At the ML-r2SCAN+U level, CuScTeO<sub>6</sub> (space group No. 102) (remark: without LO-TO splitting) shows a maximum zone-center phonon frequency (no LO-TO splitting) of 757 cm-1. At the ML-DFT-r2SCAN level, BaSnRuO5 (space group P-1) (remark: without LO-TO splitting) shows a maximum zone-center phonon frequency (no LO-TO splitting) of 713 cm-1. According to ML-DFT-r2SCAN, BaY<sub>3</sub>AlCu<sub>3</sub> (space group No. 62) (remark: without LO-TO splitting) has a maximum zone-center phonon frequency (no LO-TO splitting) of 248 cm-1. At the ML-r2SCAN+rVV10 level, Mn<sub>2</sub>Ag<sub>10</sub>Ge<sub>5</sub>Te<sub>11</sub>Se<sub>6</sub> (space group No. 2) (remark: without LO-TO splitting) shows a maximum zone-center phonon frequency (no LO-TO splitting) of 251 cm-1. At the ML-r2SCAN+rVV10 level, CaCd<sub>4</sub>Se<sub>5</sub> (space group No. 160) (remark: without LO-TO splitting) shows a maximum zone-center phonon frequency (no LO-TO splitting) of 250 cm-1. At the ML-r2SCAN+rVV10 level, InGeS<sub>3</sub> (space group No. 11) (remark: without LO-TO splitting) shows a maximum zone-center phonon frequency (no LO-TO splitting) of 350 cm-1. At the ML-DFT-HSE06 level, CdInAlO<sub>4</sub> (space group No. 63) (remark: without LO-TO splitting) shows a maximum zone-center phonon frequency (no LO-TO splitting) of 819 cm-1. According to ML-HSEsol, SrY2Si2S8 (space group Cc) (remark: without LO-TO splitting) has a maximum zone-center phonon frequency (no LO-TO splitting) of 590 cm-1. At the ML-r2SCAN+rVV10 level, PdTe (space group No. 166) (remark: without LO-TO splitting) shows a maximum zone-center phonon frequency (no LO-TO splitting) of 187 cm-1. At the ML-r2SCAN+rVV10 level, KHfSe2F (space group P21/m) (remark: without LO-TO splitting) shows a maximum zone-center phonon frequency (no LO-TO splitting) of 478 cm-1. At the ML-DFT-r2SCAN level, BaHf<sub>4</sub>As<sub>3</sub> (space group No. 123) (remark: without LO-TO splitting) shows a maximum zone-center phonon frequency (no LO-TO splitting) of 230 cm-1. At the ML-DFT-r2SCAN level, CaRuGe (space group No. 129) (remark: without LO-TO splitting) shows a maximum zone-center phonon frequency (no LO-TO splitting) of 265 cm-1. According to ML-r2SCANh, Ca3Ag3B3AsI15 (space group C2/m) (remark: without LO-TO splitting) has a maximum zone-center phonon frequency (no LO-TO splitting) of 629 cm-1. At the ML-r2SCAN+U level, AlCoCuO4 (space group P4_122, no. 91) (remark: without LO-TO splitting) shows a maximum zone-center phonon frequency (no LO-TO splitting) of 720 cm-1. At the ML-DFT-r2SCAN level, Ta<sub>4</sub>NbSbN<sub>2</sub> (space group No. 187) (remark: without LO-TO splitting) shows a maximum zone-center phonon frequency (no LO-TO splitting) of 547 cm-1. According to ML-DFT-r2SCAN, Bi<sub>15</sub>ScO<sub>24</sub> (space group No. 6) (remark: without LO-TO splitting) has a maximum zone-center phonon frequency (no LO-TO splitting) of 674 cm-1. According to ML-DFT-r2SCAN, ordered Zn<sub>0.75</sub>Hg<sub>0.25</sub>Se (space group No. 215) (remark: without LO-TO splitting) has a maximum zone-center phonon frequency (no LO-TO splitting) of 210 cm-1. At the ML-DFT-r2SCAN level, FeTiO<sub>3</sub> (space group No. 148) (remark: without LO-TO splitting) shows a maximum zone-center phonon frequency (no LO-TO splitting) of 667 cm-1. At the ML-HSEsol level, Li2ZnGeTe4 (space group I-4) (remark: without LO-TO splitting) shows a maximum zone-center phonon frequency (no LO-TO splitting) of 334 cm-1. At the ML-PBE0 level, Al<sub>4</sub>Lu<sub>2</sub>O<sub>9</sub> (space group No. 165) (remark: without LO-TO splitting) shows a maximum zone-center phonon frequency (no LO-TO splitting) of 793 cm-1. According to ML-DFT-r2SCAN, Zn<sub>5</sub>Ge<sub>3</sub> (space group No. 55) (remark: without LO-TO splitting) has a maximum zone-center phonon frequency (no LO-TO splitting) of 230 cm-1. At the ML-r2SCAN+rVV10 level, MgNiGe<sub>2</sub>Se<sub>3</sub>S<sub>3</sub> (space group No. 64) (remark: without LO-TO splitting) shows a maximum zone-center phonon frequency (no LO-TO splitting) of 408 cm-1. At the ML-DFT-r2SCAN level, Sr<sub>4</sub>Ca<sub>2</sub>MoSeO<sub>12</sub> (space group No. 5) (remark: without LO-TO splitting) shows a maximum zone-center phonon frequency (no LO-TO splitting) of 789 cm-1. According to ML-DFT-r2SCAN, Dy<sub>2</sub>Cu(SO<sub>4</sub>)<sub>2</sub>(GeO<sub>3</sub>)<sub>2</sub> (space group No. 2) (remark: without LO-TO splitting) has a maximum zone-center phonon frequency (no LO-TO splitting) of 1197 cm-1.